Predictions of a model fitted to DFT (not first-principles results):

We ran ML-RPBE on the Pd7Fe(310) surface (space group I4/mmm, no. 139) and found that its H adsorption energy (RPBE) is -0.39 eV.
We ran ML-r2SCAN meta-GGA on crystalline SrNi on amorphous ZrO2 (remark: a learned potential made the glass; this method failed a lab check) and found that its eWF is 3.53 eV.